Ti3GaB2 [P63/mmc] by ML-DFT (r2SCAN) -> Fermi-level density of states 0.440 per eV per atom
La4CuZn [Cmmm] by ML-DFT (r2SCAN) -> Fermi-level density of states 0.87 per eV per atom
Zn4Ga21Ag13 [C2/m] by ML-DFT (r2SCAN) -> Fermi-level density of states 0.304 per eV per atom
NiPd3 [I4/mmm] by ML-DFT (r2SCAN) -> Fermi-level density of states 1.12 per eV per atom
Zr2Ti2Co [C2/m] by ML-DFT (r2SCAN) -> Fermi-level density of states 1.04 per eV per atom
ScCo2B2 [I4/mmm] by ML-DFT (r2SCAN) -> Fermi-level density of states 0.356 per eV per atom
Mn2ZnN [Cmcm] by ML-DFT (r2SCAN) -> Fermi-level density of states 0.321 per eV per atom
Sn2GeSe3 [Immm] by ML-r²SCAN+rVV10 -> Fermi-level density of states 0.0073 per eV per atom
Au3TiTe4 [P-43m] by ML-DFT (r2SCAN) -> Fermi-level density of states 0.666 per eV per atom
MoIr5 [P4/mmm] by ML-DFT (r2SCAN) -> Fermi-level density of states 0.71 per eV per atom
Yb2PtBi6 [P21/m] by ML-DFT (r2SCAN) -> Fermi-level density of states 0.578 per eV per atom
HoNiIn [Pnma] by ML-DFT (r2SCAN) -> Fermi-level density of states 0.555 per eV per atom
Zr3CCl3 [R-3] by ML-DFT (r2SCAN) -> Fermi-level density of states 0.304 per eV per atom
HfPt2GaGe [P4/nmm] by ML-DFT (r2SCAN) -> Fermi-level density of states 0.497 per eV per atom
Mg3BiN2 [Pmmn] by ML-r²SCAN+rVV10 -> Fermi-level density of states 0.142 per eV per atom
Al2Zn7Ni7 [P4/nmm] by ML-DFT (r2SCAN) -> Fermi-level density of states 0.385 per eV per atom